Machine-learning estimates, not calculations

estimated r2SCAN+rVV10 run on I-42d AgInSe2(101) on Cmc21 Ag2GeS3(110) finished: work of interfacial separation = 0.4 J/m²
estimated r2SCAN+rVV10 run on Pm-3m LaCd(111) on P63/mmc Ru(0001) finished: work of interfacial separation = 3.1 J/m²
estimated r2SCAN+rVV10 run on L12 ScRh3 (110) covered by hexagonal WC (10-10) finished: work of interfacial separation = 4.7 J/m²
estimated r2SCAN+rVV10 run on bct In (101) covered by Cu3Au-type VIr3 (100) finished: work of interfacial separation = 3.6 J/m²
estimated r2SCAN+rVV10 run on hexagonal Ta5N6 (0001) covered by orthorhombic Ag3Sn (100) finished: work of interfacial separation = 2.2 J/m²
estimated r2SCAN+rVV10 run on monoclinic Mg3P2O8 (011) covered by B2 NdZn (110) (remark: this method failed a lab check: work of separation) finished: work of interfacial separation = 0.9 J/m²
estimated r2SCAN+rVV10 run on tetragonal LaCuOSe (102) covered by hexagonal NiSb (10-11) (remark: this method failed a lab check: work of separation) finished: work of interfacial separation = 1.4 J/m²
estimated r2SCAN+rVV10 run on MgCu2-type ZrW2 (100) covered by rhombohedral Zr3O (10-11) finished: work of interfacial separation = 4.5 J/m²
estimated r2SCAN+rVV10 run on cubic ScPtSb (110) covered by face-centered cubic Au (100) (remark: this method failed a lab check: work of separation) finished: work of interfacial separation = 2.3 J/m²
estimated r2SCAN+rVV10 run on tetragonal Ga2Te5 (100) covered by tetragonal Th2N2Te (101) finished: work of interfacial separation = 0.6 J/m²
estimated r2SCAN+rVV10 run on Imma BaAg2(011) on C2/m Ta2Te3(20-1) finished: work of interfacial separation = 1 J/m²
estimated r2SCAN+rVV10 run on cubic CrN (100) covered by face-centered cubic Al (100) (remark: this method failed a lab check: work of separation) finished: work of interfacial separation = 1.4 J/m²
estimated r2SCAN+rVV10 run on face-centered cubic Pt (111) covered by rhombohedral NiS (02-21) finished: work of interfacial separation = 2.5 J/m²
estimated r2SCAN+rVV10 run on tetragonal CuInS2 (110) covered by rhombohedral Ni3S2 (01-12) (remark: this method failed a lab check: work of separation) finished: work of interfacial separation = 1.7 J/m²
estimated r2SCAN+rVV10 run on hexagonal TaB2 (10-11) covered by bct In (110) finished: work of interfacial separation = 1.5 J/m²
estimated r2SCAN+rVV10 run on Fd-3m Ag2MoO4(110) on Fm-3m NaF(100) finished: work of interfacial separation = 0.4 J/m²